Estimates, from a fitted model

Each compound, then its ML-estimated Vickers hardness H_V [GPa]
CoH9C3 is 1.9
TaMgMoW is 4.9
EuErCuO3 is 5.9
TiFeCoCuOs is 4.7
ZrMoC2 is 20
Tl2Sn(PS3)2 is 0.74
Ru0.89Os0.08Ir0.0255Co0.0045As2 is 10
Tl4GeS8 is 1.0
PrSn is 2.4
AlWC is 9
Zr0.9Y0.1O1.926 is 14
MgTe1.8Sb0.2 is 1.7
WSb2 is 4.8
P4/mbm Hf3Al2 is 7.3
Ti2C0.95As0.05S is 7.8
S2Ru3 is 6.0
Nb2Pb is 3.5
Ca3ZrMn3Si4 is 6.4
Cr2SnC is 2.6
Sn2Bi2O7 is 9
MgCuGe is 5.2
TbP12 is 5.3
MgGaSi is 4.4
Tb5B4Pt2 is 8